ML estimates (not first-principles results).

formula  space group  method  largest phonon frequency in the Brillouin zone [cm-1]
rhombohedral La5Ca3Te8  R-3m  ML-r2SCAN+rVV10  185